{"formula": "tetragonal ZrO₂(100) covered by C-type Lu₂O₃(110)", "xc": "ML-r2SCAN+rVV10 with HSE06 band edges", "valence offset (film less substrate) [eV]": 0.09}
{"formula": "rhombohedral Ga₂O₃(101̄1) covered by hexagonal YCuO₂(112̄0)", "xc": "ML-r2SCAN+rVV10 with HSE06 band edges", "valence offset (film less substrate) [eV]": 2.46}
{"formula": "hexagonal Sc₂O₂S(0001) covered by rhombohedral Al₄C₃(0001)", "xc": "ML-r2SCAN+rVV10 with HSE06 band edges", "valence offset (film less substrate) [eV]": 1.41}
{"formula": "rhombohedral Sb₂TeSe₂(0001) covered by cubic MgS(100)", "xc": "ML-r2SCAN+rVV10 with HSE06 band edges", "valence offset (film less substrate) [eV]": -0.84}